Neural-network predictions for materials that may not exist (not calculations)

Crystal, Symmetry, Functional, Reflectance at 450 nm [%]
tetragonal Sc16Co3Si4Ru9, #139, ML-r2SCAN, 46
TaZn2Ge2, P4/nmm, ML-r2SCAN, 56
As4Te3, R-3m, ML-r²SCAN+rVV10, 78
Y4NbNS2, P2/m, ML-r2SCAN, 37
hexagonal YAgSn, #186, ML-r2SCAN, 48
orthorhombic Zr3Zn9Ga2, #71, ML-r2SCAN, 48
tetragonal CaLa3Co3Si6, #139, ML-r2SCAN, 42
Y3B5Ru, P6/mmm, ML-r2SCAN, 45
monoclinic Y2MnNi9, #15, ML-r2SCAN, 57
tetragonal V5WMn4, #123, ML-r2SCAN, 52
orthorhombic SrGa2Cu2GeSe8, #74, ML-r²SCAN+rVV10, 28
monoclinic Y6AsS5, #12, ML-r²SCAN+rVV10, 19
tetragonal Mg2PdCa8, #123, ML-r2SCAN, 59
Y4Pd3Ru, P4/mmm, ML-r2SCAN, 38
monoclinic Ba3Au4Sn2, #12, ML-r2SCAN, 43
Pt2Al2Au5, P-1, ML-r2SCAN, 53
orthorhombic La2Au3Zn, #69, ML-r2SCAN, 43
Zr3Ni2Pd4, C2/m, ML-r2SCAN, 51
tetragonal ScAu2ZnSn, #119, ML-r2SCAN, 57
tetragonal La2Pd4BiZn3, #115, ML-r2SCAN, 45
cubic TaNbCrSc, #216, ML-r2SCAN, 53
tetragonal PtAl2Pd5, #139, ML-r2SCAN, 62
trigonal CuNi5Pd5Au, #143, ML-r2SCAN, 61
tetragonal Nb4IrSi, #97, ML-r2SCAN, 56
hexagonal Sc2Co3Pt, #194, ML-r2SCAN, 55
SrCa2AuN, P4/mmm, ML-r²SCAN+rVV10, 26
AgNiTe2, Pmma, ML-r2SCAN, 41
cubic Sc2HfMo, #225, ML-r2SCAN, 50
tetragonal ScCuP, #119, ML-r2SCAN, 43
MoPd6Ga, P4/mmm, ML-r2SCAN, 65
orthorhombic SrRu2Sn3, #71, ML-r2SCAN, 41
trigonal Ca5Mg14AlNiO19, #156, ML-r2SCAN, 7